Predictions of a model fitted to DFT for real and hypothetical materials.

PtZr9Zn2(100) surface [Amm2, #38] by an ML model of the study of adsorption in HSE06 (starting from r2SCAN's structures) → HSE06 ΔE_ads(H) -1.26 eV
KTe3VCl11 [Pnma, #62] by ML-r2SCAN+U → formation enthalpy -1.06 eV atom⁻¹
Hf3TaAl2N2 [P3m1] by ML-r2SCAN+rVV10 → shear modulus 122 GPa
amorphous Si59Al41 oxynitride with 35% N by an ML model of a learned potential → mass density 2.76 g/cc
amorphous tin zinc aluminum oxide (Sn0.43Zn0.32Al0.25O1.555) by ML-r2SCAN+rVV10 (remark: a learned potential made the glass) → mass density 5.62 g/cc
crystalline Ta3HfC4 on amorphous ZrO2 by ML-r²SCAN (remark: a learned potential made the glass; this method failed a lab check) → effective work function of the metal on the dielectric 3.85 eV
PrRh2Sn4 [Pnma], (101) surface by ML-r²SCAN → γ_surf 0.94 J/m²
CsRaH3 [Pm-3m, #221] by ML-r²SCAN → static εr 11.3